- Hf2Si on InGaP2(001): ML-r²SCAN with HSE06 band edges (remark: this method failed a lab check) electron barrier height 0.7 eV